Surrogate-model predictions (not first-principles results).

Ag(111) on LiF(110) (rock salt structure) by ML-r2SCAN+rVV10 with HSE06 band edges → Schottky barrier to the conduction band 6.13 eV